* amorphous 47.1La2O3-29.4ZrO2-23.5HfO2 (mol%): ML-r2SCAN with HSE06's shift (remark: a learned potential made the glass; this method failed a lab check) estimated Tauc gap 5.18 eV
* amorphous 32.1Al2O3-47.3SiO2-20.6Na2O (mol%): ML-r2SCAN with HSE06's shift (remark: a learned potential made the glass; this method failed a lab check) estimated Tauc gap 5.75 eV
* a-Zn45Se55: ML-r2SCAN with HSE06's shift (remark: a learned potential made the glass; this method failed a lab check) estimated Tauc gap 2.01 eV
* amorphous N50B50 oxide: ML-r2SCAN with HSE06's shift (remark: a learned potential made the glass; this method failed a lab check) estimated Tauc gap 4.59 eV
* amorphous 66.7SiO2-17.2GeO2-7.5La2O3-8.6TiO2 (mol%): ML-r2SCAN with HSE06's shift (remark: a learned potential made the glass; this method failed a lab check) estimated Tauc gap 5.05 eV
* a-Zn18Ge5Sb9Se68: ML-r2SCAN with HSE06's shift (remark: a learned potential made the glass; this method failed a lab check) estimated Tauc gap 1.44 eV
* a-Sb28Te10Se62: ML-r2SCAN with HSE06's shift (remark: a learned potential made the glass; this method failed a lab check) estimated Tauc gap 1.11 eV
* amorphous La55Si31N14 oxynitride with 37% N: ML-r2SCAN with HSE06's shift (remark: a learned potential made the glass; this method failed a lab check) estimated Tauc gap 3.71 eV
* amorphous 68.4ZrO2-23.7Nb2O5-7.9Bi2O3 (mol%): ML-r2SCAN with HSE06's shift (remark: a learned potential made the glass; this method failed a lab check) estimated Tauc gap 4.16 eV
* amorphous Ga6S94: ML-r2SCAN with HSE06's shift (remark: a learned potential made the glass; this method failed a lab check) estimated Tauc gap 2.31 eV
* a-Si0.87B0.13O1.739N0.131: ML-r2SCAN with HSE06's shift (remark: a learned potential made the glass; this method failed a lab check) estimated Tauc gap 6.93 eV
* amorphous 35.6Nb2O5-33.9Y2O3-30.5TiO2 (mol%): ML-r2SCAN with HSE06's shift (remark: a learned potential made the glass; this method failed a lab check) estimated Tauc gap 4.36 eV
* amorphous Te58Zr27Si11Sr4 oxide: ML-r2SCAN with HSE06's shift (remark: a learned potential made the glass; this method failed a lab check) estimated Tauc gap 3.83 eV
* amorphous Si69K19Hf9B3 oxide: ML-r2SCAN with HSE06's shift (remark: a learned potential made the glass; this method failed a lab check) estimated Tauc gap 6.44 eV
* amorphous 32SiO2-30ZrO2-19MgO-19HfO2 (mol%): ML-r2SCAN with HSE06's shift (remark: a learned potential made the glass; this method failed a lab check) estimated Tauc gap 5.59 eV
* a-Si0.73Al0.27O0.71N0.77: ML-r2SCAN with HSE06's shift (remark: a learned potential made the glass; this method failed a lab check) estimated Tauc gap 5.15 eV
* amorphous Ta37B36P18Cu9 oxide: ML-r2SCAN with HSE06's shift (remark: a learned potential made the glass; this method failed a lab check) estimated Tauc gap 4.79 eV
* amorphous 96ZrO2·4TiO2: ML-r2SCAN with HSE06's shift (remark: a learned potential made the glass; this method failed a lab check) estimated Tauc gap 4.80 eV
* amorphous 59.3Al2O3-25.9Ta2O5-14.8ZnO (mol%): ML-r2SCAN with HSE06's shift (remark: a learned potential made the glass; this method failed a lab check) estimated Tauc gap 5.02 eV
* amorphous Si66P34 oxynitride with 50% N: ML-r2SCAN with HSE06's shift (remark: a learned potential made the glass; this method failed a lab check) estimated Tauc gap 5.21 eV
* a-Si0.56Sr0.28Ba0.16O0.309N0.834: ML-r2SCAN with HSE06's shift (remark: a learned potential made the glass; this method failed a lab check) estimated Tauc gap 3.64 eV
* amorphous 54.3SiO2-23.2Al2O3-9.3B2O3-13.2CaO (mol%): ML-r2SCAN with HSE06's shift (remark: a learned potential made the glass; this method failed a lab check) estimated Tauc gap 6.71 eV
* a-As46Sb26S28: ML-r2SCAN with HSE06's shift (remark: a learned potential made the glass; this method failed a lab check) estimated Tauc gap 0.82 eV
* amorphous 48.1In2O3-25.2SiO2-14.8WO3-11.9MgO (mol%): ML-r2SCAN with HSE06's shift (remark: a learned potential made the glass; this method failed a lab check) estimated Tauc gap 3.37 eV